Machine-learning estimates (not first-principles results)

Formula	Symmetry	Method	Result
LaPdH<sub>3</sub>	Pm-3m, no. 221	ML-r2SCAN	plasma frequency 5.3 eV
Li<sub>3</sub>LaPd<sub>2</sub>	P6/mmm, no. 191	ML-r2SCAN	plasma frequency 3.9 eV
YAg7Al5	Imm2	ML-r2SCAN	plasma frequency 4.2 eV
MoAuB<sub>2</sub>	P3m1, no. 156	ML-r2SCAN	plasma frequency 5.1 eV
Ba<sub>3</sub>Mg<sub>15</sub>ZrTi<sub>2</sub>Hg<sub>6</sub>Ir	P4/nmm, no. 129	ML-r2SCAN	plasma frequency 2.5 eV
Hf2RuSi2	Immm	ML-r2SCAN	plasma frequency 3.7 eV
CaAu<sub>3</sub>B	P4/nmm, no. 129	ML-r2SCAN	plasma frequency 5.1 eV
Hf<sub>3</sub>Ir<sub>3</sub>GaGe<sub>2</sub>	P-62m, no. 189	ML-r2SCAN	plasma frequency 3.6 eV
Sr<sub>3</sub>Pt<sub>8</sub>La	R3m, no. 160	ML-r2SCAN	plasma frequency 3.9 eV
Ba<sub>4</sub>AuSn	C2/c, no. 15	ML-r2SCAN	plasma frequency 1.6 eV
YScZnTe	F-43m	ML-r2SCAN	plasma frequency 3.0 eV
GaIrSb<sub>2</sub>	Cmcm, no. 63	ML-r2SCAN+rVV10	plasma frequency 3.3 eV
Nb4NiInC2	P-6m2	ML-r2SCAN	plasma frequency 3.1 eV
RhAgZn<sub>2</sub>	P4/mmm, no. 123	ML-r2SCAN	plasma frequency 5.9 eV
La<sub>5</sub>PtSe<sub>4</sub>	I4/mmm, no. 139	ML-r2SCAN+rVV10	plasma frequency 3.2 eV
Fe<sub>2</sub>Pd<sub>6</sub>Al	C2/m, no. 12	ML-r2SCAN	plasma frequency 4.7 eV
Ni<sub>18</sub>Zn<sub>11</sub>B<sub>8</sub>	Cmcm, no. 63	ML-r2SCAN	plasma frequency 2.9 eV
Sc9Zn3In6Ge3Au2	P-3m1	ML-r2SCAN	plasma frequency 2.2 eV
Ca<sub>2</sub>MgFe<sub>2</sub>Sn<sub>2</sub>Pt	P1, no. 1	ML-r2SCAN	plasma frequency 1.9 eV
Cu<sub>4</sub>SnSb	F-43m, no. 216	ML-r2SCAN	plasma frequency 7.1 eV
ZrMo<sub>2</sub>O<sub>7</sub>	P2<sub>1</sub>/c, no. 14	ML-r2SCAN	plasma frequency 1.4 eV
CaMn<sub>5</sub>Ge<sub>3</sub>	Cmcm, no. 63	ML-r2SCAN	plasma frequency 1.9 eV
Hf5Nb2V8SnPt4	P-62m	ML-r2SCAN	plasma frequency 1.8 eV
W<sub>6</sub>SnBi	Pm-3, no. 200	ML-r2SCAN	plasma frequency 4.3 eV
AcYGa<sub>4</sub>Ir<sub>6</sub>N<sub>4</sub>	P3m1, no. 156	ML-r2SCAN	plasma energy in r2SCAN 3.3 eV
Ti<sub>6</sub>Al<sub>4</sub>CoGe<sub>2</sub>C<sub>6</sub>	F-43m, no. 216	ML-r2SCAN	plasma frequency 2.4 eV
Zr28FeIr21Rh7	Pmmm	ML-r2SCAN	plasma frequency 3.9 eV
ScPt<sub>8</sub>P<sub>2</sub>	C2/m, no. 12	ML-r2SCAN	plasma frequency 3.6 eV
Ba<sub>3</sub>Pd<sub>4</sub>Sb<sub>4</sub>	Immm, no. 71	ML-r2SCAN	plasma frequency 3.1 eV
Cu6MnNi2	P-62m	ML-r2SCAN	plasma frequency 4.9 eV
V<sub>6</sub>C<sub>4</sub>Sb	Cmcm, no. 63	ML-r2SCAN	plasma frequency 2.5 eV
Ti<sub>4</sub>V<sub>3</sub>CoNi<sub>18</sub>Ir<sub>2</sub>	P312, no. 149	ML-r2SCAN	plasma frequency 2.0 eV